Q: What does ML-r²SCAN give for a neutral missing O atom (Va_O) in V₄Ba₁₂O₁₉ [C2/m, No. 12] (in the oxygen-rich limit)?
A: The formation energy E_f is 5.59 eV.

Task: estimate the ML-r²SCAN result for a neutral La vacancy in LaHfCu10 [Pmmm] (La-rich).
Answer: formation energy E_f 3.00 eV